Values estimated by a neural network for materials that may not exist (not first-principles results)

Calculations on HfTi2O6 (space group C2/m) with ML-hybrid DFT (HSE06) yield an estimated Eg of 4.59 eV.
With ML-hybrid DFT (HSE06), we obtain for K2InPuBr6 (space group P21/c) an estimated Eg of 2.85 eV.
With ML-hybrid DFT (HSE06), we obtain for Ca8Sn2Te9 (space group R-3m) an estimated Eg of 0.35 eV.
With ML-hybrid DFT (HSE06), we obtain for Mg3Ta2Co2Cu3S14 (space group P6_3/mmc) an estimated Eg of 0.00 eV.
Calculations on Ce19Ti6RuO14I36 (space group P3) with ML-hybrid DFT (HSE06) yield an estimated Eg of 1.60 eV.
Calculations on the lanthanum gold sulfide La3AuS6 (space group P-1) with ML-HSEsol yield an estimated Eg of 1.64 eV.
With ML-hybrid DFT (HSE06), we obtain for Ca2Y3MgTcO10 (space group Cm) an estimated Eg of 2.00 eV.
With ML-DD-r²SCANH with spin-orbit coupling, we obtain for NbVCdH4O4 (space group Cmc21) an estimated Eg of 3.35 eV.
With ML-GW (G₀W₀@r²SCAN), we obtain for AgGaTeSe (space group I2_12_12_1) an estimated Eg of 1.34 eV.
With ML-hybrid DFT (HSE06), we obtain for the bismuth yttrium oxide Bi3YO6 (space group P2/m) an estimated Eg of 2.83 eV.
Calculations on Ga2SiN3 (space group P-3m1) with ML-hybrid DFT (HSE06) yield an estimated Eg of 2.66 eV.
Calculations on C12H9Cl5FeN3P3 (space group P2_1/m) with ML-hybrid DFT (HSE06) yield an estimated Eg of 3.03 eV.
With ML-hybrid DFT (HSE06), we obtain for MnSbO2At (space group P21/m) an estimated Eg of 2.23 eV.
With ML-hybrid DFT (HSE06), we obtain for the lead lanthanum selenide Pb3La2Se3 (space group R-3) an estimated Eg of 0.00 eV.
With ML-hybrid DFT (HSE06), we obtain for Cd(XeF2)(CaF4)2 (space group P2_1/c) an estimated Eg of 3.99 eV.
Calculations on the dysprosium cadmium manganese oxide Dy2CdMnO6 (space group P2_1/c) with ML-hybrid DFT (HSE06) (remark: 4f levels left out) yield an estimated Eg of 3.55 eV.
Calculations on Ag8Hg3MnPb4O16 (space group Imm2) with ML-HSEsol yield an estimated Eg of 0.00 eV.
With ML-hybrid DFT (HSE06), we obtain for La6Al2SiS14 (space group P1) an estimated Eg of 3.05 eV.
Calculations on AcLaTiCrSb2O12 (space group Cc) with ML-hybrid DFT (HSE06) yield an estimated Eg of 2.72 eV.
Calculations on Sc2TeS2 (space group R-3m) with ML-hybrid DFT (HSE06) yield an estimated Eg of 1.47 eV.
With ML-hybrid DFT (HSE06), we obtain for C22H18Ag4Pa4O8 (space group P-1) an estimated Eg of 2.91 eV.
Calculations on Co2SeSCl2 (space group P2_1) with ML-hybrid DFT (HSE06) yield an estimated Eg of 1.86 eV.
With ML-hybrid DFT (HSE06), we obtain for ScSBr (space group R-3m) an estimated Eg of 2.96 eV.
Calculations on BeIn4Y2F8 (space group R-3) with ML-hybrid DFT (HSE06) yield an estimated Eg of 0.59 eV.